These calculated values have been blurred a little, so none is exact

Ca at a site normally held by Hf with the C-on-O substitution as its nearest neighbour in monoclinic HfO2 was studied in approximate HSE06 (remark: the host may rearrange around Ca_Hf(0)), where its binding energy in the neutral charge state equals 5.53 eV.